Surrogate-model predictions

compound & functional & remark & separation work [J/m²] \\
\hline
tantalum carbide (100) on tantalum dioxide (110) & surrogate r²SCAN+rVV10 & - & 1.13 \\
Pd$_{20}$Te$_{7}$ (11-20) on magnesium iodide (01-11) & surrogate r²SCAN+rVV10 & this method failed a lab check: work of separation & 0.61 \\